A fitted model's guesses (not simulated directly):

compound, symmetry, theory, birefringence at 589 nm
CsFeScP₃O₁₁, Pnma, ML-r²SCAN+U shifted to the HSE06 gap, 0.021
V₂H₈ClBr₅O, P-1, ML-r²SCAN+rVV10 shifted to the HSE06 gap, 0.11
Na₂Sr(HBr₂)Br₄, Pnnm, ML-r²SCAN shifted to the HSE06 gap, 0.6
MnZr6I12, R-3, ML-r²SCAN+rVV10 shifted to the HSE06 gap, 0.10
NaNiAl₃Cl₁₂, P2₁/c, ML-r²SCAN+U+rVV10 shifted to the HSE06 gap, 0.014
Sr₂La₂CoW₂O₁₂, R-3m, ML-r²SCAN+U shifted to the HSE06 gap, 0.07
RbCrV₂O₇, Cc, ML-r²SCAN+U shifted to the HSE06 gap, 0.12
Y2Pt2O7, Fd-3m, ML-r²SCAN+rVV10 shifted to the HSE06 gap, 0.018
C9H10O2, P21, ML-r²SCAN+rVV10 shifted to the HSE06 gap, 0.17
Pb₂MgCl₆, P-3, ML-r²SCAN+rVV10 shifted to the HSE06 gap, 0.06
Na₄CaCl₆, Cmcm, ML-r²SCAN shifted to the HSE06 gap, 0.012
Sr₂BiInTe₅, Cmc2₁, ML-r²SCAN+rVV10 shifted to the HSE06 gap, 0.6
InTa₃N₆, P2₁/m, ML-r²SCAN shifted to the HSE06 gap, 0.5
Ba₄Cr₄Br₅F₁₅, C2/m, ML-r²SCAN+U shifted to the HSE06 gap, 0.10
Rb₄OsO₅, C2, ML-r²SCAN shifted to the HSE06 gap, 0.25
Sn₃Fe₂F₁₂, P-1, ML-r²SCAN+U shifted to the HSE06 gap, 0.07
C₄H₇InO₅, Cmcm, ML-r²SCAN+rVV10 shifted to the HSE06 gap, 0.07
Cd₂CeGeO₆, C2/m, ML-r²SCAN shifted to the HSE06 gap, 0.08
B₂₁H₁₇N, P-1, ML-r²SCAN+rVV10 shifted to the HSE06 gap, 0.08
Cs₂Mn₃V₁₇O₄₁, P2₁, ML-r²SCAN+U shifted to the HSE06 gap, 0.4
YCrF₇, P-1, ML-r²SCAN+U shifted to the HSE06 gap, 0.08
FrMgI₃, P6₃/mmc, ML-r²SCAN+rVV10 shifted to the HSE06 gap, 0.010
B₁₆H₁₄Se₂O, P2₁/m, ML-r²SCAN+rVV10 shifted to the HSE06 gap, 0.11
Cs2TiSb6O18, P-3m1, ML-r²SCAN shifted to the HSE06 gap, 0.020